Nb14O5 (Pnma)
functional: ML-r2SCAN
plasma frequency: 2.03 eV

TlP5 (Pmc21), absolute temperature 300 K
functional: ML-r2SCAN
isotopically pure lattice thermal conductivity: 0.78 W/(m K)

Si0.45Sc0.42Ta0.13O1.86 glass
functional: ML-r2SCAN
remark: a learned potential made the glass
formation energy: -3.21 eV/atom

GeV3N4 (Pm-3m), one germanium and one vanadium atom with their lattice sites swapped, charge: 0
functional: ML-r2SCAN
energy to exchange two nearby atoms: 0.13 eV

PbZrO3(001) (Pbam) on top of CuAlS2(110) (I-42d)
functional: ML-r2SCAN+rVV10
remark: this method failed a lab check
work of separation: 1.23 J/m²

Mn3Al2B2 (Cmmm)
functional: ML-r2SCAN
resistivity at 300 K: 37.4 μΩ cm

Zr in Al at 700 K
functional: ML-r2SCAN
free energy of segregation to grain boundaries: -0.43 eV

Hf0.49Zr0.22Al0.19Ti0.1O1.9 glass
functional: ML-r2SCAN+rVV10
remark: a learned potential made the glass
Young's modulus: 145 GPa